# Machine-learning estimates for possibly hypothetical materials (not simulated directly)

With ML-r²SCAN, we obtain for a neutral magnesium vacancy in tetragonal Nd2MgGe2 in No. 127 (Mg-rich growth conditions) a defect formation energy of 1.7 eV.
With ML-r2SCAN+rVV10, we obtain for a neutral lanthanum vacancy in tetragonal LaScSb2 in No. 129 (La-rich growth conditions) a defect formation energy of 5.0 eV.
Calculations on a neutral Sn vacancy in BZn2Sn in P4/mmm (Sn-rich) with ML-r²SCAN yield a defect formation energy of 0.1 eV.
With ML-r²SCAN, we obtain for a neutral chlorine vacancy in monoclinic Pu6Br2NCl3O6 in No. 4 (Cl-rich growth conditions) a defect formation energy of 4.2 eV.
Calculations on a neutral Se vacancy in YbGaSe4 in P-421m (Se-rich) with ML-r²SCAN yield a defect formation energy of 0.3 eV.
With ML-r²SCAN, we obtain for a neutral silver vacancy in tetragonal Ag7Al2 in No. 141 (Ag-rich growth conditions) a defect formation energy of 0.5 eV.
With ML-r²SCAN, we obtain for a neutral oxygen vacancy in orthorhombic Sr2FeScO5 in No. 26 (O-rich growth conditions) a defect formation energy of 4.6 eV.
Calculations on a neutral oxygen vacancy in rhombohedral BaTi4(AsO4)6 in No. 148 (O-rich growth conditions) with ML-r²SCAN yield a defect formation energy of 2.2 eV.
Calculations on a neutral oxygen vacancy in triclinic ordered RbFeSn0.5Si2.5O8 in No. 1 (O-rich growth conditions) with ML-r2SCAN+U yield a defect formation energy of 3.7 eV.
With ML-r2SCAN+U, we obtain for a neutral tellurium vacancy in rhombohedral MnTeO2 in No. 166 (Te-rich growth conditions) a defect formation energy of 0.2 eV.
Calculations on a neutral copper vacancy in monoclinic YCuSe2 in No. 10 (Cu-rich growth conditions) with ML-r2SCAN+rVV10 yield a defect formation energy of 0.2 eV.
With ML-r²SCAN, we obtain for a neutral Si vacancy in GaSiC2 in P-3m1 (Si-rich) a defect formation energy of 3.8 eV.
Calculations on a neutral tungsten vacancy in hexagonal Cd3CrWO6S3 in No. 176 (W-rich growth conditions) with ML-r²SCAN yield a defect formation energy of 10.5 eV.
With ML-r2SCAN+rVV10, we obtain for a neutral P vacancy in InGaP2 in I4/m (P-rich) a defect formation energy of 2.8 eV.
With ML-r²SCAN, we obtain for a neutral indium vacancy in rhombohedral Ti2In2N in No. 166 (In-rich growth conditions) a defect formation energy of 1.4 eV.
With ML-r2SCAN+U, we obtain for a neutral oxygen vacancy in triclinic CsNaZn5Si5O16 in No. 1 (O-rich growth conditions) a defect formation energy of 5.0 eV.
Calculations on a neutral selenium vacancy in orthorhombic ZnBe2Se2S in No. 44 (Se-rich growth conditions) with ML-r2SCAN+rVV10 yield a defect formation energy of 4.1 eV.
Calculations on a neutral Tl vacancy in Tl4SiSe5 in I4/m (Tl-rich) with ML-r2SCAN+rVV10 yield a defect formation energy of 1.1 eV.
With ML-r²SCAN, we obtain for a neutral carbon vacancy in tetragonal Y6ZrSc3Ti2Te6C6 in No. 129 (C-rich growth conditions) a defect formation energy of 1.5 eV.
With ML-r²SCAN, we obtain for a neutral selenium vacancy in tetragonal Sc4AlSe3 in No. 139 (Se-rich growth conditions) a defect formation energy of 4.4 eV.
With ML-r2SCAN+rVV10, we obtain for a neutral iridium vacancy in orthorhombic ordered Ba0.5Ca0.5IrSi in No. 26 (Ir-rich growth conditions) a defect formation energy of 2.0 eV.
Calculations on a neutral iron vacancy in rhombohedral CaFe12B6 in No. 166 (Fe-rich growth conditions) with ML-r²SCAN yield a defect formation energy of 1.9 eV.
Calculations on a neutral thorium vacancy in tetragonal Ba2ThO4 in No. 139 (Th-rich growth conditions) with ML-r²SCAN yield a defect formation energy of 15.1 eV.
With ML-r²SCAN, we obtain for a neutral rhodium vacancy in orthorhombic Rh7Co in No. 71 (Rh-rich growth conditions) a defect formation energy of 1.7 eV.
With ML-r²SCAN, we obtain for a neutral nitrogen vacancy in cubic MnZr3N4 in No. 221 (N-rich growth conditions) a defect formation energy of 2.8 eV.
Calculations on a neutral S vacancy in K2Zn2ZrS5 in Cmcm (S-rich) with ML-r2SCAN+rVV10 yield a defect formation energy of 2.7 eV.
Calculations on a neutral nickel vacancy in orthorhombic NbNiPt in No. 59 (Ni-rich growth conditions) with ML-r²SCAN yield a defect formation energy of 1.8 eV.
With ML-r2SCAN+rVV10, we obtain for a neutral iodine vacancy in tetragonal strontium hydride iodide in No. 122 (I-rich growth conditions) a defect formation energy of 3.8 eV.
With ML-r2SCAN+rVV10, we obtain for a neutral tellurium vacancy in cubic Na2BaTe in No. 225 (Te-rich growth conditions) a defect formation energy of 4.2 eV.
Calculations on a neutral Rh vacancy in Sb7Rh9 in I4/mmm (Rh-rich) with ML-r²SCAN yield a defect formation energy of 0.3 eV.
With ML-r2SCAN+rVV10, we obtain for a neutral In vacancy in InCoSb2 in I-42d (In-rich) a defect formation energy of 1.6 eV.
With ML-r²SCAN, we obtain for a neutral B vacancy in KHf3ScCrB8O2 in Pm (B-rich) a defect formation energy of 2.5 eV.